# Approximate values from a learned model for real and hypothetical materials

When the (0 0 1) surface plane of Se4Te2 (P-1) is calculated with ML-r2SCAN+rVV10, the ionization potential is 5.3 eV.
We ran ML-r2SCAN+rVV10 on B14Ba7GeO42Ti6 (R-3c) and found that its energy of formation is -3.0 eV per atom.
We ran ML-r2SCAN on a learned potential's paths on v_Se migration in ordered MgSe0.0625S0.9375 (I-43m) (ion charge: 2, path: the easiest) and found that its migration barrier is 1.9 eV.
When Ge on Ag's site in Ag2CdGeSe4 (I-42m) is calculated with ML-DFT-HSE06 (remark: further charges may be stable), the transition level above valence band (+1/0) is 0.8 eV.